Machine-learning estimates, not calculations

## monoclinic ZrO2, -1 state of interstitially diffusing B
ML-HSE06 results
energy barrier for diffusion (excluding formation): 1.75 eV

## wurtzite BeO, Ti-on-Be substitution immediately neighbouring the In_Be substitutional defect
ML-estimated HSE06 results
reaction energy gain for In_Be(+1) + Ti_Be(+2) → In_Be–Ti_Be(+3): -1.41 eV

## HfO2, N_i, q = +3, monoclinic
ML-predicted r2SCAN results
migration barrier: 1.87 eV

## bixbyite In2O3 [Ia-3], C on O's site next to interstitial Mn
estimated HSE06 results
remark: shallow levels aren't counted
E_C − ε(+3/+2): 0.54 eV

## diamond cubic Si [Fd-3m], K_i interstitial beside strontium in place of one silicon atom
estimated HSE06 results
remark: shallow levels aren't counted
position of the +2/+1 level above the VBM: 0.03 eV

## hexagonal GaN, vacant Ga site next to the Cu_Ga substitutional defect
estimated HSE06 results
binding energy (positive if they attract) (Cu_Ga(-1) + v_Ga(-1) → Cu_Ga–v_Ga(-2)): 0.32 eV

## 4H-SiC, Nb on Si's site next to a vacancy of C
ML-predicted HSE06 results
binding energy (positive if they attract) (between neutral defects): 2.9 eV

## bulk 2H-WS2, one Re atom in place of a host W atom immediately neighbouring Na on the W sublattice
ML-HSE06 results
binding energy for Na_W(-3) + Re_W(+1) → Na_W–Re_W(-2): 1.49 eV

## WC-type TaN, vacancy-assisted H on Ta sites (with V_Ta)
ML-r2SCAN results
activation energy for migration: 2.98 eV

## hexagonal La2O3 [P-3m1], Ti substituting for La and an extra Na atom between lattice sites on neighbouring sites
ML-predicted HSE06 results
stabilization energy of the pair in Ti_La(-1) + Na_i(0) → Ti_La–Na_i(-1): 0.48 eV

## wurtzite AlN, single Be interstitial immediately neighbouring Si at a site normally held by Al
estimated HSE06 results
remark: shallow levels aren't counted
+3/+1 thermodynamic level (from VBM): 3.09 eV

## α-Al2O3 [R-3c], 1NN complex of substitutional Y on the Al site with the H_i defect
estimated HSE06 results
charge-neutral pair binding energy: 0.13 eV